# Learned estimates of DFT results for materials that may not exist

When C8H10BrNO (space group P-1) is calculated with ML-r2SCAN+rVV10, the predicted energy gap is 3.35 eV.
We ran ML-r2SCAN on rhombohedral Li2MgSe2 (space group R3m, No. 160) and found that its ion-clamped dielectric constant (r²SCAN) is 4.20.
When a (1 1 0) slab of tetragonal ordered Hf0.5Ti2.5In (space group I4/mmm, No. 139) is calculated with ML-r2SCAN, the electron work function is 4.05 eV.
When a pair of La_Ca and Ca_La antisite defects in monoclinic Ca4LaO13P3 (space group P2_1/m, No. 11) (charge: 0) is calculated with ML-r2SCAN, the ΔE for site exchange of a nearby atom pair is 0.19 eV.
When LaSb3Te6 (space group P21/m) is calculated with ML-r2SCAN+rVV10, the shear elastic modulus is 12.5 GPa.
When β-Al0.75In0.5Ga0.75O3/β-Al1.25Ga0.75O3 on β-Al0.25Ga1.75O3(010) is calculated with an ML model of a dielectric-dependent hybrid+SOC (remark: this method failed a lab check), the conduction band offset of the second layer with respect to the first layer is 1.40 eV.
When monoclinic DyKO4RbY (space group P2/c, No. 13) is calculated with ML-r2SCAN, over all directions, the conduction-band effective mass is 0.67 m₀.
We ran ML-r2SCAN on rhombohedral Co3Ga4O12Pd6S6Ti3 (space group R3m, No. 160) and found that its plasma frequency is 1.52 eV.
We ran ML-HSE06+SOC on the CdSe0.0625Te0.9375/Hg0.5Mg0.5S0.125Se0.125Te0.75 heterojunction, pseudomorphic on CdTe(110) (remark: this method failed a lab check) and found that its valence band offset of the first layer with respect to the second layer is 0.10 eV.
We ran ML-r2SCAN with HSE06 band edges on WB2 on InP(001) (remark: this method failed a lab check) and found that its Schottky barrier Φn is 0.27 eV.
We ran ML-r2SCAN on monoclinic BaF6Zn2 (space group C2/m, No. 12) (remark: without LO-TO splitting) and found that its ω_max(Γ) is 462 1/cm.
We ran an ML model of the study of adsorption in HSE06+D4 (starting from r2SCAN's structures) on a (1 1 1) slab of monoclinic AlBiO4 (space group P2/c, No. 13) and found that its HSE06-D4 adsorption energy of CO is -1.51 eV.